According to ML-r2SCAN, Sn$_{3}$Ag$_{2}$Zn$_{16}$TlHf$_{2}$ [Pm] has a ΔH$_{f}$ of 0.0 eV/atom.